Estimates for ideal, clean interfaces

## Pm-3m TbHg(110) on P6/mmm LaGa2(0001)
ML-estimated r²SCAN+rVV10 results
work of separation: 2.09 J m-2

## CrB4 (101) on Ge (100)
ML-estimated r²SCAN+rVV10 results
remark: this method failed a lab check: work of separation
work of separation: 2.04 J m-2